At the ML-r2SCAN level, CrMo₄W₅ (space group P4/mmm, tetragonal) shows an energy of formation of 0.06 eV/atom.